# Surrogate-model predictions for possibly hypothetical materials (not simulated directly)

| formula | theory | n-type SBH [eV] |
|---|---|---|
| TiN(001) on BaSO4(100) (baryte structure) | ML-r2SCAN+rVV10 with HSE06 band edges | 1.92 |
| Sr(111) on TiO2-ended BaTiO3(001) (cubic perovskite structure) | ML-r2SCAN+rVV10 with HSE06 band edges | -0.21 |
| X2 oxyorthosilicate-structured Y2SiO5(001)–TiN(001) interface | ML-r2SCAN+rVV10 with HSE06 band edges | 2.25 |
| Ru(0001) on PbWO4(001) (scheelite structure) | ML-r2SCAN+rVV10 with HSE06 band edges | 1.62 |